Machine-learning estimates for real and hypothetical materials (not simulated directly).

With ML-DFT (r2SCAN), we obtain for amorphous As47La24Sc17Ta12 oxide (remark: a learned potential made the glass) an estimated bandgap with tail states of 3.82 eV. Calculations on amorphous Al90Sr10 oxynitride with 33% N with ML-DFT (r2SCAN) (remark: a learned potential made the glass) yield an estimated bandgap with tail states of 2.93 eV. Calculations on a-Al<sub>14.1</sub>Si<sub>14.1</sub>Sc<sub>8.9</sub>O<sub>62.8</sub> with ML-DFT (r2SCAN) (remark: a learned potential made the glass) yield an estimated bandgap with tail states of 4.28 eV. Calculations on amorphous Si17Sb6Se77 with ML-r²SCAN+D3 (remark: a learned potential made the glass) yield an estimated gap without tail states of 1.75 eV. With ML-r²SCAN+D3, we obtain for a-AsSbSe (atomic ratio As:Sb:Se = 9:24:67) (remark: a learned potential made the glass) an estimated gap without tail states of 1.19 eV. Calculations on amorphous As12Si9Sb25S54 with ML-hybrid DFT (HSE06) (remark: a learned potential made the glass) yield an estimated gap without tail states of 2.36 eV. With ML-DFT (r2SCAN), we obtain for a-Si<sub>21.3</sub>Al<sub>12.7</sub>Sr<sub>2.2</sub>O<sub>63.8</sub> (remark: a learned potential made the glass) an estimated bandgap with tail states of 4.57 eV. With ML-hybrid DFT (HSE06), we obtain for a-Sr–Si–Al–O–N (20 at.% Sr, 15.1 at.% Si, 9.4 at.% Al, 37.7 at.% O and 17.8 at.% N) (remark: a learned potential made the glass) an estimated bandgap with tail states of 3.55 eV.